Estimated by a model fitted to DFT

Ni migration by the vacancy mechanism in SiC (P63mc) (4H, on C's site, paired with a vacancy of C, charge 0) was studied in ML-estimated r²SCAN, where its migration barrier equals 4.33 eV.